Estimated by a model fitted to DFT

* wurtzite GaN, first-neighbour pair formed by the Fe interstitial and Ca occupying one Ga site: ML-estimated HSE06 (remark: shallow levels aren't counted) +1/0 level below the conduction band minimum 1.71 eV
* c-Si, one Cr atom in an interstitial position directly beside an interstitial O atom: estimated HSE06 (remark: shallow levels aren't counted) ε(+1/0) measured down from the conduction band edge 0.01 eV